Estimates for ideal, clean interfaces

1. tetragonal Mo₅Si₃(110) on hexagonal ZrNi₃(10-11): ML-estimated r2SCAN+rVV10 W_sep 4.94 J/m^2
2. cubic ScPd₃(111) on trigonal MgAl₂C₂(0001): ML-estimated r2SCAN+rVV10 (remark: this method failed a lab check: work of separation) W_sep 2.29 J/m^2